Estimates for ideal, clean interfaces

Compound  Theory  Remark  Work of separation [J/m²]
film of tetragonal YSi₂(001) on monoclinic Bi₂In₄S₉(100)  ML-estimated r2SCAN+rVV10  this method failed a lab check: work of separation  0.63
film of cubic ErMg(111) on hexagonal La₁₀Si₈O₃(101̄0)  ML-estimated r2SCAN+rVV10  -  1.99
film of cubic Mo₃Ga(110) on tetragonal TaO₂(100)  ML-estimated r2SCAN+rVV10  -  2.41
film of tetragonal Hf₃Si₂(100) on tetragonal W₅Si₃(110)  ML-estimated r2SCAN+rVV10  -  4.4
film of cubic YB₆(110) on monoclinic Cu₂SiS₃(010)  ML-estimated r2SCAN+rVV10  this method failed a lab check: work of separation  1.46
film of trigonal SnSe₂(0001) on rhombohedral Sb₂Te₃(0001)  ML-estimated r2SCAN+rVV10  -  0.25
film of orthorhombic FeP₂(001) on SnSe(111) [Cmcm]  ML-estimated r2SCAN+rVV10  -  1.34
Pnma BaCO3(100) on Fm-3m Li2S(111)  ML-estimated r2SCAN+rVV10  -  0.48
film of rhombohedral Ni₃C(011̄2) on cubic Co₂FeAl(110)  ML-estimated r2SCAN+rVV10  -  3.94
film of tetragonal TaMoN(001) on monoclinic MoTe₂(001)  ML-estimated r2SCAN+rVV10  -  1.09
film of cubic ScNi₂(111) on cubic LaPd₃(110)  ML-estimated r2SCAN+rVV10  -  3.72
film of hexagonal Hf₂S(0001) on cubic AlAs(100)  ML-estimated r2SCAN+rVV10  this method failed a lab check: work of separation  2.79
film of tetragonal TaO₂(100) on orthorhombic TaNi₃(001)  ML-estimated r2SCAN+rVV10  -  1.96
film of rhombohedral NdAlO₃(011̄2) on cubic MgSe(100)  ML-estimated r2SCAN+rVV10  -  1.06
W(110) on top of scheelite-structured CaWO₄(112)  ML-estimated r2SCAN+rVV10  this method failed a lab check: a work of adhesion's change between two substrates  1.21
film of trigonal PdTe₂(0001) on trigonal Li₂CeN₂(0001)  ML-estimated r2SCAN+rVV10  this method failed a lab check: work of separation  0.7
Ga(010) on top of CuAl2-structured Ni₂B(101)  ML-estimated r2SCAN+rVV10  this method has passed no lab check, and failed one on pairs that react  3.34
I4/m Ba2CaWO6(110) on Ibam SiSe2(010)  ML-estimated r2SCAN+rVV10  -  0.36
film of rhombohedral MgPdF₆(011̄2) on trigonal TiS₂(0001)  ML-estimated r2SCAN+rVV10  -  0.25
Fm-3m Rh(100) on P-6m2 MoC(11-20)  ML-estimated r2SCAN+rVV10  -  4.92
P63/mmc Re(0001) on R3m MoS2(0001)  ML-estimated r2SCAN+rVV10  this method failed a lab check: work of separation  1.55
film of cubic Li(100) on tetragonal WSi₂(001)  ML-estimated r2SCAN+rVV10  -  2.21
P4/nmm AgLaOS(001) on P-43m Cu3NbSe4(100)  ML-estimated r2SCAN+rVV10  -  1.32
film of monoclinic BiVO₄(010) on rhombohedral Cr₂O₃(011̄2)  ML-estimated r2SCAN+rVV10  -  1.78
film of hexagonal Cd(101̄0) on cubic CsPbBr₃(110)  ML-estimated r2SCAN+rVV10  this method failed a lab check: work of separation  0.3
film of cubic Bi₂Ru₂O₇(110) on cubic FeRh(110)  ML-estimated r2SCAN+rVV10  -  3.01
P63/mmc NbSe2(0001) on Fm-3m CaS(100)  ML-estimated r2SCAN+rVV10  this method failed a lab check: work of separation  0.4
film of W(110) [Im3̄m] on tetragonal Nb₃B₂(110)  ML-estimated r2SCAN+rVV10  -  7.04
film of tetragonal Ta₂B(001) on tetragonal BaNb₄O₆(100)  ML-estimated r2SCAN+rVV10  -  4.34
film of tetragonal CuAu(001) on rhombohedral RbErS₂(101̄4)  ML-estimated r2SCAN+rVV10  this method failed a lab check: work of separation  1.26
I41md NbP(001) on Fm-3m Th(100)  ML-estimated r2SCAN+rVV10  -  3.31
film of orthorhombic ZrSi₂(001) on tetragonal Hf₂Ge(211)  ML-estimated r2SCAN+rVV10  -  3.03